# Predictions of a model fitted to DFT for real and hypothetical materials

Q: What does ML-r²SCAN give for glassy Al–C–N–H (24 at.% Al, 34 at.% C, 22 at.% N and 20 at.% H, 2.138 g/cm3) (remark: a learned potential made the glass)?
A: The zero-frequency dielectric constant is 7.9.

Q: What does ML-r²SCAN give for amorphous Te53Y26Ta21 oxide (remark: a learned potential made the glass)?
A: The zero-frequency dielectric constant is 18.1.

Q: What does ML-r²SCAN give for amorphous Ge23In67Te10 (remark: a learned potential made the glass)?
A: The zero-frequency dielectric constant is 29.5.

Task: estimate the ML-r²SCAN result for amorphous Si91Hf9 oxynitride with 42% N (remark: a learned potential made the glass).
Answer: zero-frequency dielectric constant 6.74

Task: estimate the ML-r²SCAN result for glassy LaSiAlOx (La:Si:Al = 44:41:15) (remark: a learned potential made the glass).
Answer: zero-frequency dielectric constant 13.4

Task: estimate the ML-r²SCAN result for amorphous In42Zn41Sn17 oxide (remark: a learned potential made the glass).
Answer: zero-frequency dielectric constant 15.1

Task: estimate the ML-r²SCAN result for amorphous Ta50La27Zn23 oxynitride with 15% N (remark: a learned potential made the glass).
Answer: zero-frequency dielectric constant 21.5

Q: What does ML-r²SCAN give for glassy BSnAlWOx (B:Sn:Al:W = 47:25:17:11) (remark: a learned potential made the glass)?
A: The zero-frequency dielectric constant is 7.50.